Estimates for ideal, clean interfaces

Formula; Functional; Remark; Work of separation per unit area [J m⁻²]
film of LaGa2(0001) on VNi3(112); ML-r2SCAN+rVV10; -; 3.7
P-3m1 Ti2O(0001) on P6/mmm AlB2(0001); ML-r2SCAN+rVV10; -; 7.4
film of ScAlN2(010) [wurtzite (10-10)] on AlF3(0001); ML-r2SCAN+rVV10; -; 1.9
film of CaH2(001) on SrY2O4(100); ML-r2SCAN+rVV10; -; 1.2
P63mc ZnO(11-20) on Cmc21 Bi2GeO5(100); ML-r2SCAN+rVV10; -; 2.1
film of SrCaSn(100) on SrCaGe(001); ML-r2SCAN+rVV10; -; 0.8
film of PtCoO2(0001) on CsPbCl3(100); ML-r2SCAN+rVV10; this method failed a lab check: work of separation; 1.8
film of BaSnO3(110) on Ba2MgWO6(110); ML-r2SCAN+rVV10; -; 1.2